Estimates, from a fitted model

Columns: ML-estimated average volume per atom [Å³]; ML-estimated highest phonon frequency [cm⁻¹]
ZnCd2Te3: 31.5 170
rubidium tetrafluorozincate (Rb2ZnF4): 16.98 400
KAg3S2: 22.2 250
CaAs2H4O4: 12.57 2100
PrH2ClO2: 12.89 2400
RbBaH3: 22.8 850
Nb5C6: 11.00 640
Ba7Dy6O19: 17.03 600
Lu0.33Nd0.67VO4: 13.94 900
NaDy0.95Tb0.05Pd6O8: 11.83 640
SbC3SeO9Cl4: 18.00 1800
GeH7Pt2C3: 10.37 3000
Ca5V4H10Se20: 20.5 1400
RbNdCl4: 29.4 240
Pb3Sc: 26.6 150
CaB2: 12.72 730